# Neural-network predictions for real and hypothetical materials (not calculations)

We ran ML-r2SCAN on a (0001) slab of Hf-Pd-Pt compound HfPdPt (space group P3̄m1) and found that its specific surface energy is 1.35 J/m2. We ran ML-r2SCAN on a (010) slab of copper selenide (Cu₁₅Se₈) (space group Pmn2₁) and found that its specific surface energy is 0.26 J/m2. When the (301) surface of RbLi2VS4 (space group I-42m) is calculated with ML-r2SCAN, the specific surface energy is 0.29 J/m2. When a (110) slab of Ca-Cu-Rh compound CaCuRh₂ (space group Fm3̄m) is calculated with ML-r2SCAN, the specific surface energy is 1.10 J/m2. When a (001) slab of yttrium tin fluoride (YSnF₇) (space group P2₁) is calculated with ML-r2SCAN, the specific surface energy is 0.51 J/m2. When a (010) slab of potassium barium titanium oxide (K₂BaTi₁₀O₂₂) (space group Cm) is calculated with ML-r2SCAN, the specific surface energy is 0.92 J/m2. We ran ML-r2SCAN on a (101̄1) slab of titanium copper sulfide (Ti₂CuS) (space group P6₃/mmc) and found that its specific surface energy is 1.37 J/m2. When a (202̄1) slab of rhodium zinc phosphide (Rh₆ZnP₄) (space group P6̄m2) is calculated with ML-r2SCAN, the specific surface energy is 1.38 J/m2.